Compound; Space group; Method; Bulk modulus [GPa]
Lu12O28ReTa3; C2, monoclinic; ML-r2SCAN meta-GGA; 170
ordered Ta0.8Nb0.2Ir; P4/mmm, tetragonal; ML-r2SCAN meta-GGA; 293
MnZn3Ga6Rh; P1; ML-r2SCAN meta-GGA; 87
Sc2CuZn2; R-3m; ML-r2SCAN meta-GGA; 89
EuGaOSn; P4/nmm, tetragonal; ML-r2SCAN meta-GGA; 55
GeInNi2O6; P1, triclinic; ML-r2SCAN+U; 197
Ca2Cl2O5Ti2; I4/mmm, tetragonal; ML-r2SCAN+rVV10; 81
F22Na2Rb3Y3Zn4; P-1, triclinic; ML-r2SCAN meta-GGA; 54
NdSI (neodymium sulfide iodide); R-3m, rhombohedral; ML-r2SCAN+rVV10; 22.4
CPt3Te; P2/m, monoclinic; ML-r2SCAN+rVV10; 127
BaLaMnO4; Pm, monoclinic; ML-r2SCAN+U; 123
BaO6SeZr; P312, trigonal; ML-r2SCAN+rVV10; 99